# Estimates from a network trained on simulations for known or invented materials (not first-principles results)

Calculations on triclinic CaFe<sub>4</sub>CuMo<sub>6</sub>O<sub>26</sub> [P1, #1] with ML-r2SCAN yield a high-frequency dielectric constant of 4.17.

Calculations on orthorhombic Ba<sub>2</sub>Sb<sub>2</sub>O<sub>7</sub> [Imma, #74] with ML-r2SCAN yield an ion-clamped dielectric constant (r²SCAN) of 3.92.

With ML-r2SCAN, we obtain for SrMgSe2 [Immm] an ion-clamped dielectric constant (r²SCAN) of 5.40.

With ML-r2SCAN, we obtain for triclinic ordered Sr<sub>3.5</sub>Ba<sub>0.5</sub>PdO<sub>6</sub> [P-1, #2] a high-frequency dielectric constant of 4.66.

With ML-r2SCAN, we obtain for Mg2SiSe4 [Pnma] an ion-clamped dielectric constant (r²SCAN) of 5.58.

Calculations on tetragonal AgZn<sub>2</sub>InTe<sub>4</sub> [I-42m, #121] with ML-HSE06 yield a high-frequency dielectric constant of 8.00.

With ML-r2SCAN, we obtain for triclinic C<sub>4</sub>H<sub>6</sub>ON<sub>2</sub>S<sub>2</sub> [P-1, #2] an ion-clamped dielectric constant (r²SCAN) of 3.10.

Calculations on orthorhombic GaHf<sub>2</sub>O<sub>6</sub> [Cmmm, #65] with ML-r2SCAN yield a high-frequency dielectric constant of 6.13.